Estimated by a model fitted to DFT

A selenium atom occupying a nitrogen lattice site adjacent to interstitial cobalt in h-BN in P63/mmc was studied in ML-predicted DFT-HSE06, where its pair binding energy (energy cost of separating the pair) for neutral pair from neutral constituents equals 1.86 eV.
Within ML-DFT-HSE06, Sn on Al's site next to interstitial H in theta-Al2O3 in C2/m is found to have a pair binding energy (energy cost of separating the pair) for Sn_Al′ + H_i′ ⇌ (Sn_Al–H_i)′′ of -0.05 eV.
Within ML-predicted DFT-HSE06, substitutional silicon adjacent to interstitial vanadium in diamond-cubic Ge in Fd-3m is found to have a pair binding energy (energy cost of separating the pair) for Si_Ge× + vanadium_i• ⇌ (Si_Ge–vanadium_i)• of 0.12 eV.
Within ML-DFT-HSE06, a silicon atom occupying a gallium lattice site adjacent to interstitial oxygen in zincblende GaP is found to have a pair binding energy (energy cost of separating the pair) for n-type limit, E_F = E_c of 0.32 eV.
Within estimated DFT-HSE06, Ca on Al's site next to Li on La's site in rhombohedral LaAlO3 in R-3c (remark: shallow levels aren't counted) is found to have a (1+/0) donor level above the valence band of 0.55 eV.
A nitrogen atom occupying an oxygen lattice site adjacent to the oxygen self-interstitial in monoclinic Ga2O3 was studied in ML-predicted DFT-HSE06, where its pair binding energy (energy cost of separating the pair) for N_O•• + O_i• ⇌ (N_O–O_i)••• equals 1.64 eV.
A gallium atom occupying an yttrium lattice site adjacent to a hafnium atom occupying an yttrium lattice site in cubic Y2O3 was studied in ML-predicted DFT-HSE06 (remark: shallow levels aren't counted), where its (2+/1+) double donor level above the valence band equals 0.45 eV.
Within ML-DFT-HSE06, a lutetium atom occupying a hafnium lattice site adjacent to a tantalum atom occupying a hafnium lattice site in polar orthorhombic HfO2 in Pca21 is found to have a pair binding energy (energy cost of separating the pair) for Fermi level at the host's own trapped hole's level of -0.03 eV.
A phosphorus atom occupying an oxygen lattice site adjacent to a zinc atom occupying an indium lattice site in bixbyite In2O3 was studied in ML-predicted DFT-HSE06 (remark: shallow levels aren't counted), where its (4+/2+) transition level below the conduction band equals 0.81 eV.
Within estimated DFT-r2SCAN, interstitial magnesium diffusion in 4H-SiC (neutral charge state) is found to have a migration barrier of 2.25 eV.
A barium atom occupying a magnesium lattice site adjacent to a titanium atom occupying a magnesium lattice site in MgO in Fm-3m was studied in ML-estimated DFT-HSE06, where its pair binding energy (energy cost of separating the pair) for neutral pair from neutral constituents equals 0.19 eV.
Within ML-estimated DFT-HSE06, an arsenic atom occupying an oxygen lattice site adjacent to a boron atom occupying an indium lattice site in ZnGaInO4 in P2/m (atomically ordered alloy) (remark: shallow levels aren't counted) is found to have a (5+/3+) transition level above the valence band of 0.95 eV.
A carbon atom occupying a tellurium lattice site adjacent to a molybdenum atom occupying a zinc lattice site in zincblende ZnTe was studied in ML-DFT-HSE06 (remark: shallow levels aren't counted), where its (1+/1-) transition level above the valence band equals 0.11 eV.
Within ML-DFT-HSE06, an arsenic atom occupying a nitrogen lattice site adjacent to interstitial carbon in hexagonal GaN (remark: shallow levels aren't counted) is found to have an acceptor ionization energy (0/1-) of 2.97 eV.
Within surrogate DFT-r2SCAN, vacancy-mediated silicon diffusion on the zinc sublattice in zincblende ZnSe (2- charge state) is found to have a migration barrier of 1.7 eV.
A rhenium atom occupying an indium lattice site adjacent to the indium self-interstitial in cubic InP in F-43m was studied in ML-estimated DFT-HSE06, where its pair binding energy (energy cost of separating the pair) for Re_In•• + In_i• ⇌ (Re_In–In_i)••• equals 0.28 eV.
Within ML-predicted DFT-HSE06, a molybdenum atom occupying a copper lattice site adjacent to a titanium atom occupying a copper lattice site in cuprite (Cu2O) is found to have a pair binding energy (energy cost of separating the pair) for Mo_Cu• + Ti_Cu• ⇌ (Mo_Cu–Ti_Cu)•• of -0.41 eV.
Within ML-predicted DFT-HSE06, a cadmium atom occupying a cerium lattice site adjacent to interstitial nitrogen in ceria (CeO2) in Fm-3m is found to have a pair binding energy (energy cost of separating the pair) for Cd_Ce′ + N_i••••• ⇌ (Cd_Ce–N_i)•••• of 1.87 eV.
Within ML-predicted DFT-HSE06, a bromine atom occupying a tellurium lattice site adjacent to a molybdenum atom occupying a cadmium lattice site in zincblende CdTe (remark: shallow levels aren't counted) is found to have a (2+/1+) double donor level above the valence band of 0.33 eV.
A tungsten atom occupying a lanthanum lattice site adjacent to interstitial cobalt in hexagonal La2O3 was studied in surrogate DFT-HSE06 (remark: shallow levels aren't counted), where its (2-/3-) triple acceptor level above the valence band equals 4.76 eV.
A magnesium atom occupying a tin lattice site adjacent to a selenium atom occupying an oxygen lattice site in cassiterite (SnO2) was studied in ML-estimated DFT-HSE06, where its pair binding energy (energy cost of separating the pair) for Mg_Sn′′ + Se_O× ⇌ (Mg_Sn–Se_O)′′ equals 0.42 eV.
Within ML-predicted DFT-r2SCAN, interstitial manganese diffusion in ordered zincblende Si0.5Ge0.5 (3+ charge state) is found to have a migration barrier of 0.89 eV.
Ba on Si's site next to interstitial Na in α-quartz SiO2 in P3221 was studied in ML-predicted DFT-HSE06, where its pair binding energy (energy cost of separating the pair) for E_F = E_v + E_g/2 equals 2.71 eV.
Within surrogate DFT-HSE06, an arsenic atom occupying a germanium lattice site adjacent to a chlorine atom occupying an oxygen lattice site in α-quartz GeO2 in P3121 (remark: shallow levels aren't counted) is found to have a (2+/0) transition level above the valence band of 3.07 eV.